Approximate values from a learned model for known or invented materials (not simulated directly).

glassy Si36.5B5.5O11.6N46.4 / ML-r2SCAN+rVV10 (remark: a learned potential made the glass) / Young's modulus: 219 GPa
glassy Si16.4Al14K7.2Sr2.4O59.9 / ML-r2SCAN+rVV10 (remark: a learned potential made the glass) / Young's modulus: 59 GPa
glassy Si14.6Zr12.4Sr9.5O63.5 / ML-r2SCAN+rVV10 (remark: a learned potential made the glass) / Young's modulus: 79 GPa
glassy Si25.9Ba6.1Ga4O64 / ML-r2SCAN+rVV10 (remark: a learned potential made the glass) / Young's modulus: 57 GPa
glassy Si29.1Ta3.6O67.3 / ML-r2SCAN+rVV10 (remark: a learned potential made the glass) / Young's modulus: 67 GPa
glassy B25.3Al8.8Mg3.2Si2.8O59.9 / ML-r2SCAN+rVV10 (remark: a learned potential made the glass) / Young's modulus: 51.5 GPa
glassy Si24.2Zr9.8Nb3.8O31.1N31.1 / ML-r2SCAN+rVV10 (remark: a learned potential made the glass) / Young's modulus: 143 GPa
glassy antimony-selenium-sulfur (4 at.% Sb, 71 at.% Se and 25 at.% S) / ML-r2SCAN+rVV10 (remark: a learned potential made the glass) / Young's modulus: 11.2 GPa
glassy germanium-silicon-selenium (32 at.% Ge, 28 at.% Si and 40 at.% Se) / ML-r2SCAN+rVV10 (remark: a learned potential made the glass) / Young's modulus: 42.5 GPa
non-crystalline copper-cobalt-phosphorus (75 at.% Cu, 14 at.% Co and 11 at.% P) / ML-r2SCAN (remark: a learned potential made the glass; the modulus is about 15% above a fully relaxed glass's) / Young's modulus: 94 GPa
glassy Si20K12.1Na12.1Li2.3O53.4 / ML-r2SCAN+rVV10 (remark: a learned potential made the glass) / Young's modulus: 40.6 GPa
glassy La23.9Zr5.8W3.3Hf3.3O63.8 / ML-r2SCAN+rVV10 (remark: a learned potential made the glass) / Young's modulus: 87 GPa
glassy aluminum-germanium-tellurium (34 at.% Al, 36 at.% Ge and 30 at.% Te) / ML-r2SCAN+rVV10 (remark: a learned potential made the glass) / Young's modulus: 57 GPa
glassy gallium-germanium-tellurium-selenium (15 at.% Ga, 27 at.% Ge, 32 at.% Te and 26 at.% Se) / ML-r2SCAN+rVV10 (remark: a learned potential made the glass) / Young's modulus: 27.1 GPa
glassy arsenic-tellurium-selenium (12 at.% As, 27 at.% Te and 61 at.% Se) / ML-r2SCAN+rVV10 (remark: a learned potential made the glass) / Young's modulus: 15.2 GPa
glassy silver-germanium-selenium-sulfur (17 at.% Ag, 32 at.% Ge, 25 at.% Se and 26 at.% S) / ML-r2SCAN+rVV10 (remark: a learned potential made the glass) / Young's modulus: 33.1 GPa
amorphous C63W37 at 2.406 g/cm³ / ML-r2SCAN+rVV10 (remark: a learned potential made the glass) / Young's modulus: 306 GPa
glassy Si22.4La6.7Al6.4O64.5 / ML-r2SCAN+rVV10 (remark: a learned potential made the glass) / Young's modulus: 73 GPa
glassy gallium-tellurium-selenium (22 at.% Ga, 73 at.% Te and 5 at.% Se) / ML-r2SCAN+rVV10 (remark: a learned potential made the glass) / Young's modulus: 22.3 GPa
glassy tantalum-aluminum-titanium-nitrogen (66 at.% Ta, 17 at.% Al, 9 at.% Ti and 8 at.% N) / ML-r2SCAN (remark: a learned potential made the glass; the modulus is about 15% above a fully relaxed glass's) / Young's modulus: 163 GPa
glassy Ta19.3Si6.6Ti4.2O69.9 / ML-r2SCAN+rVV10 (remark: a learned potential made the glass) / Young's modulus: 86 GPa
amorphous P36Y35H29 at 1.986 g/cm³ / ML-r2SCAN+rVV10 (remark: a learned potential made the glass) / Young's modulus: 71 GPa
glassy germanium-boron-selenium-sulfur (9 at.% Ge, 30 at.% B, 46 at.% Se and 15 at.% S) / ML-r2SCAN+rVV10 (remark: a learned potential made the glass) / Young's modulus: 22.2 GPa
glassy carbon-tellurium-hydrogen (59 at.% C, 15 at.% Te and 26 at.% H, mass density 2.401 g cm⁻³) / ML-r2SCAN+rVV10 (remark: a learned potential made the glass) / Young's modulus: 171 GPa
glassy Al23.1Si7.7B4.2Sc3.5O61.5 / ML-r2SCAN+rVV10 (remark: a learned potential made the glass) / Young's modulus: 114 GPa
amorphous Ti66La28Mo6 oxide / ML-r2SCAN+rVV10 (remark: a learned potential made the glass) / Young's modulus: 103 GPa
glassy Al19.7B16.4Mg4.9O59 / ML-r2SCAN+rVV10 (remark: a learned potential made the glass) / Young's modulus: 98 GPa
amorphous Sn39Sb35Li26 oxide / ML-r2SCAN+rVV10 (remark: a learned potential made the glass) / Young's modulus: 103 GPa
amorphous Ta74Ge13Zr13 oxide / ML-r2SCAN+rVV10 (remark: a learned potential made the glass) / Young's modulus: 92 GPa
glassy Si20.1B11.5Al4.3O64 / ML-r2SCAN+rVV10 (remark: a learned potential made the glass) / Young's modulus: 52.6 GPa
glassy antimony-tellurium-selenium (18 at.% Sb, 42 at.% Te and 40 at.% Se) / ML-r2SCAN+rVV10 (remark: a learned potential made the glass) / Young's modulus: 18.9 GPa
glassy tantalum-boron-hydrogen (4 at.% Ta, 66 at.% B and 30 at.% H, mass density 1.876 g cm⁻³) / ML-r2SCAN+rVV10 (remark: a learned potential made the glass) / Young's modulus: 169 GPa